Calculated results with some random noise added

| Compound | Symmetry | System | Method | Remark | Result |
|---|---|---|---|---|---|
| α-Al2O3 | R-3c | Si on Al's site next to Zn on Al's site | approximate hybrid DFT (HSE06) | - | pairing energy (> 0 is attractive) for Si(Al)^+1 + Zn(Al)^-1 -> (Si(Al)–Zn(Al))^0 0.56 eV |
| Si | - | pair made of N in an interstitial position and substitutional Bi (N(i)–Bi(Si)) | approximate hybrid DFT (HSE06) | - | pairing energy (> 0 is attractive) for Bi(Si)^+1 + N(i)^0 -> (Bi(Si)–N(i))^+1 0.21 eV |
| m-HfO2 | - | pair made of a native O interstitial and W replacing Hf (O(i)–W(Hf)) | approximate hybrid DFT (HSE06) | the host may rearrange around W_Hf–O_i(-4) | pairing energy (> 0 is attractive) for W(Hf)^-1 + O(i)^-2 + e⁻ -> (W(Hf)–O(i))^-4 0.31 eV |
| GaN | - | pair made of F replacing N and Cd replacing Ga (F(N)–Cd(Ga)) | approximate hybrid DFT (HSE06) | - | pairing energy (> 0 is attractive) for Fermi level at the conduction band minimum 0.75 eV |